Machine-learning estimates for possibly hypothetical materials (not first-principles results).

Task: estimate the ML-r2SCAN+U result for La2MgCrO6 (P-1).
Answer: hole mass 6.7 m_e

Q: What does an ML model of a calculation of effective masses (r2SCAN on HSE06's structure, without spin-orbit coupling) give for NaZnGaO3 (Cmc2_1)?
A: The mean hole mass is 3.19 mₑ.

Q: What does ML-r2SCAN+U give for AgNi(SeO4)2 (P-1)?
A: The hole mass is 4.6 m_e.

Task: estimate the ML-r2SCAN+U result for Mo2W4O11 (P2_1/c).
Answer: hole mass 3.7 m_e

Task: estimate the ML-r2SCAN+U result for RbInO2 (Cmcm).
Answer: hole mass 2.70 m_e

Task: estimate the ML-r2SCAN+rVV10 result for Cd3Te2S (Cc).
Answer: hole mass 0.64 m_e

Q: What does ML-r2SCAN+rVV10 give for C14F10O8 (C2/c)?
A: The hole mass is 7.6 m_e.

Q: What does ML-r2SCAN+rVV10 give for SnGe2I6 (P-3m1)?
A: The hole mass is 1.39 m_e.

Task: estimate the ML-r2SCAN+rVV10 result for K3Sr2PaTe6 (Pmmn).
Answer: hole mass 1.75 m_e

Task: estimate the ML-r2SCAN+rVV10 result for La5C2Cl9 (Pnma).
Answer: hole mass 8.3 m_e

Task: estimate the ML-r2SCAN meta-GGA result for RhSiTe3 (R-3).
Answer: hole mass 0.78 m_e

Task: estimate the ML-r2SCAN+U result for CrBa2Ni3O6 (C2/m).
Answer: hole mass 4.8 m_e

Task: estimate the ML-r2SCAN+rVV10 result for C12H14N2O2 (P-1).
Answer: hole mass 6.3 m_e

Q: What does ML-r2SCAN+rVV10 give for B12H18 (Fmm2)?
A: The hole mass is 2.72 m_e.

Q: What does ML-r2SCAN meta-GGA give for La2GeO2S3 (Pnma)?
A: The hole mass is 1.23 m_e.

Q: What does ML-r2SCAN+rVV10 give for Tl2Sr2UAs4 (C2/m)?
A: The hole mass is 1.00 m_e.

Q: What does ML-r2SCAN meta-GGA give for CsMgF3 (Pm-3m)?
A: The hole mass is 4.2 m_e.

Task: estimate the ML-r2SCAN meta-GGA result for Li2GaAlO4 (Pmn2_1).
Answer: hole mass 3.8 m_e

Q: What does ML-r2SCAN meta-GGA give for AgBaBS3 (P21/c)?
A: The hole mass is 1.23 m_e.

Q: What does ML-r2SCAN meta-GGA give for LaY2Be3Si6N13 (P4bm)?
A: The hole mass is 1.69 m_e.

Q: What does ML-r2SCAN+rVV10 give for KBaAlSe3 (C2/m)?
A: The hole mass is 1.48 m_e.

Task: estimate the ML-r2SCAN meta-GGA result for NaLi2BO3 (Pnma).
Answer: hole mass 3.6 m_e

Task: estimate the ML-r2SCAN+rVV10 result for KRbPdAuS2 (C2/m).
Answer: hole mass 1.17 m_e

Task: estimate the ML-r2SCAN meta-GGA result for RaSb2O6 (Cmcm).
Answer: hole mass 2.70 m_e

Task: estimate the ML-r2SCAN+rVV10 result for RhAsBr2 (P3m1).
Answer: hole mass 1.65 m_e

Q: What does ML-r2SCAN meta-GGA give for NdHS (P-6m2)?
A: The hole mass is 0.42 m_e.

Task: estimate the ML-r2SCAN meta-GGA result for RuNb3(PO4)6 (R3).
Answer: hole mass 25.7 m_e

Q: What does ML-r2SCAN meta-GGA give for Fr2NiH6 (P3m1)?
A: The hole mass is 11.4 m_e.

Task: estimate the ML-r2SCAN meta-GGA result for Rb3Dy3Zn8Cd2Mo6O34 (P-1).
Answer: hole mass 8.4 m_e

Task: estimate the ML-r2SCAN meta-GGA result for AgScZrS4 (Imma).
Answer: hole mass 0.62 m_e

Task: estimate the ML-r2SCAN+rVV10 result for BaCaP2Se4 (C2/m).
Answer: hole mass 1.07 m_e

Q: What does ML-r2SCAN+U give for Mg4NiO5 (Cm)?
A: The hole mass is 3.8 m_e.